Estimated by a model fitted to DFT

beryllium telluride (110) on a silicon diselenide (010) substrate was studied in estimated r2SCAN+rVV10, where its work of interfacial separation equals 0.15 J/m^2. lead chloride (101) on a copper gallium oxide (01-12) substrate was studied in estimated r2SCAN+rVV10, where its work of interfacial separation equals 0.56 J/m^2. Pm-3n V3Sb(100) on I4/mcm Co2B(110) was studied in estimated r2SCAN+rVV10, where its work of interfacial separation equals 4.93 J/m^2. MnIr(112) on a Ge2ON2(110) substrate was studied in estimated r2SCAN+rVV10 (remark: this method failed a lab check: work of separation), where its work of interfacial separation equals 2.32 J/m^2. hafnium nitride (100) on an ytterbium(111) substrate was studied in estimated r2SCAN+rVV10, where its work of interfacial separation equals 1.69 J/m^2. Within estimated r2SCAN+rVV10, Pd2Ge(10-10) on a zirconium digermanide (010) substrate is found to have a work of interfacial separation of 2.86 J/m^2. I41/amd Sn(110) on Pm-3m Ti3InN(110) was studied in estimated r2SCAN+rVV10, where its work of interfacial separation equals 3.39 J/m^2. Gd2BiO2(103) on a cadmium(0001) substrate was studied in estimated r2SCAN+rVV10, where its work of interfacial separation equals 0.63 J/m^2. hexagonal silicon nitride (10-10) on a SnSb2Te4(0001) substrate was studied in estimated r2SCAN+rVV10, where its work of interfacial separation equals 0.75 J/m^2. diplatinum silicide (100) on a Mg3NF3(100) substrate was studied in estimated r2SCAN+rVV10 (remark: this method failed a lab check: work of separation), where its work of interfacial separation equals 1.31 J/m^2. Within estimated r2SCAN+rVV10, molybdenum monocarbide (11-20) on a trinickel boride (010) substrate is found to have a work of interfacial separation of 4.63 J/m^2. zirconium diboride (10-11) on a nickel(100) substrate was studied in estimated r2SCAN+rVV10, where its work of interfacial separation equals 4.17 J/m^2.